YB2C4 (space group P3121) was studied in ML-r2SCAN meta-GGA, where its room-temperature resistivity equals 31.6 uOhm cm.
Within ML-r2SCAN meta-GGA, La2AgAu4Zn3 (space group P-4m2) is found to have a room-temperature resistivity of 47 uOhm cm.
Within ML-r2SCAN meta-GGA, nickel diphosphide (NiP₂) (space group Pnnm, #58) is found to have a room-temperature resistivity of 17.8 uOhm cm.
Y15MnCo3Ni9Pt4 (space group P1) was studied in ML-GGA-PBEsol, where its room-temperature resistivity equals 67 uOhm cm.